ML estimates for possibly hypothetical materials (not first-principles results).

1. cubic AlP (110)/rhombohedral KYS2 (10-14): ML-r²SCAN+rVV10 interface dipole Δ 1.58 eV
2. La7Nd7Zn3Pb (space group R-3m): ML-DFT (r2SCAN) ρλ figure of merit along the worst transport axis 34.4 ×10⁻¹⁶ Ω m²
3. Mo4W14N35O11 (space group Cmm2, orthorhombic): ML-DFT (r2SCAN) largest site-resolved magnetic moment 0.219 μB
4. Rb3LuGe2O7 (space group P63/mmc, hexagonal): ML-r²SCAN shifted to the HSE06 gap long-wavelength refractive index 1.69